# A fitted model's guesses for possibly hypothetical materials (not first-principles results)

amorphous Co82B8Mg10 by ML-r²SCAN (remark: a learned potential made the glass; the modulus is about 15% above a fully relaxed glass's) -> Young's modulus (Y) 136 GPa
glassy GeNTeS (atomic ratio Ge:N:Te:S = 19:10:66:5) by ML-r2SCAN+rVV10 (remark: a learned potential made the glass) -> Young's modulus (Y) 21.7 GPa